Rough figures, taken from calculations and perturbed at random

Task: estimate the approximate HSE06 result for Ga on Zn's site next to Sn on In's site in crystalline InGaZnO4, with Ga and Zn ordered in rows.
Answer: binding energy for E_F pinned at the valence band's top -0.37 eV